These calculated values have been blurred a little, so none is exact

Formula	Symmetry	Case	Theory	Remark	Result
monoclinic HfO2	P21/c	Ta_Hf-N_i complex	approximate HSE06	Ta_Hf–N_i can rearrange into a lower defect; N_i can rearrange into a lower defect	binding energy of the pair in charge state +3 -0.65 eV
α-Al2O3	R-3c	complex of substitutional C on the Al sublattice and C in place of one Al atom	approximate HSE06	C_Al–C_Al(-4) may not be converged; C_Al–C_Al(-6) may not be converged	charge transition level (-4/-6) below the conduction band minimum 1.39 eV